Mg2Hg2Ti3GeO12 (space group R-3) by ML-r2SCANh, of the electrons alone, at long wavelengths -> birefringence Δn 0.152
barium orthotitanate (Ba₂TiO₄) (space group Pnma, orthorhombic) by ML-HSE06 hybrid DFT -> birefringence Δn 0.033
LaEr₃Tl₄Te₂Se₆ (space group P2₁, monoclinic) by ML-r2SCAN, of the electrons alone, at long wavelengths -> birefringence Δn 0.107
Li2Zn4Mo4SiO16F6 (space group C2/m) by ML-r2SCANh, of the electrons alone, at long wavelengths -> birefringence Δn 0.146
PbIn₂O₄ (space group Ama2, orthorhombic) by ML-r2SCAN meta-GGA -> birefringence Δn 0.055
Sr₂LuNbO₆ (space group P2₁/c, monoclinic) by ML-r2SCAN meta-GGA -> birefringence Δn 0.013
InY7O12 (space group P-1) by ML-r2SCANh, of the electrons alone, at long wavelengths -> birefringence Δn 0.014
Sr₂GeSe₂S₂ (space group P2₁/m, monoclinic) by ML-r2SCAN and r2SCAN+rVV10 -> birefringence Δn 0.086
Bi₂TePbO₆ (space group Pmm2, orthorhombic) by ML-HSE06 hybrid DFT -> birefringence Δn 0.066
SrIn2Sn2IF9 (space group P-1) by ML-HSE06 hybrid DFT -> birefringence Δn 0.256
LiSeO₄ (space group P1̄, triclinic) by ML-HSE06, on the structure from r2SCAN+U+rVV10, of the electrons alone, at long wavelengths -> birefringence Δn 0.124
Rb2AgVS4 (space group Fddd) by ML-r2SCAN and r2SCAN+rVV10 -> birefringence Δn 0.356